Surrogate-model predictions

zinc-blende InP [F-43m], N on P's site next to Ta on In's site / surrogate HSE06 / binding energy in the neutral charge state 0.34 eV
β-Si3N4, nearest-neighbour pair of the Ca-on-Si substitution and a single S atom replacing N / estimated HSE06 / binding energy of the complex formed via Ca_Si(+1) + S_N(+1) → Ca_Si–S_N(+2) 1.03 eV
rutile TiO2, single Ti vacancy directly beside a single In atom replacing Ti / ML-HSE06 / neutral-state association energy 0.39 eV
4H-SiC [P63mc], vacancy on the Si site next to interstitial Fe / ML-predicted HSE06 / binding energy (positive if they attract) (between neutral defects) 4.4 eV
wurtzite AlN, Sn substituting for Al paired with the Al vacancy / ML-estimated HSE06 / defect-pair binding energy for Sn_Al(+1) + v_Al(-2) → Sn_Al–v_Al(-1) 1.41 eV
zinc-blende GaP [F-43m], N on P's site next to Ti on Ga's site / ML-estimated HSE06 / pair binding energy (N_P(0) + Ti_Ga(0) → N_P–Ti_Ga(0)) 0.33 eV
polar orthorhombic HfO2, Mg on Hf's site next to interstitial F / ML-predicted HSE06 / binding energy (positive if they attract) (between neutral defects) 0.56 eV
rutile SnO2 [P42/mnm], P at a site normally held by Sn as a nearest neighbour of Hf occupying one Sn site / ML-estimated HSE06 / pair binding energy (Hf_Sn(0) + P_Sn(+1) → Hf_Sn–P_Sn(+1)) 0.24 eV